Compound	Space group	Theory	r2SCAN high-frequency relative permittivity
K2Pb2O3	I213	ML-r²SCAN	4.55